# Machine-learning estimates for real and hypothetical materials

At the ML-r²SCAN+U level, Ni3Fe6TeO15 (R3) shows a shear elastic modulus of 88 GPa. At the ML-r²SCAN+U level, Ac2PuO6 (Pnnm) shows a shear elastic modulus of 39 GPa. According to ML-r²SCAN+rVV10, C18H20Ti4O4 (P1) has a shear elastic modulus of 7 GPa. According to ML-r²SCAN+rVV10, RbRu10O3Pr8 (R-3m) has a shear elastic modulus of 38 GPa. According to ML-r2SCAN, BaMg2Sb2 (Pm) has a shear elastic modulus of 24 GPa. At the ML-r2SCAN level, Ti2NbZn3 (P4/mmm) shows a shear elastic modulus of 62 GPa. According to ML-r2SCAN, Li12CaYMnNbO15 (I-4m2) has a shear elastic modulus of 68 GPa. At the ML-r²SCAN+rVV10 level, AlTeSe2 (P1) shows a shear elastic modulus of 11 GPa. According to ML-r2SCAN, In10Pd2Pt3Au15 (C2/m) has a shear elastic modulus of 25 GPa. At the ML-r2SCAN level, KSr2AtO6 (R-3) shows a shear elastic modulus of 26 GPa. At the ML-r2SCAN level, Al3PSe3 (Cmc2_1) shows a shear elastic modulus of 29 GPa. At the ML-r2SCAN level, K2HgSn (P321) shows a shear elastic modulus of 7 GPa.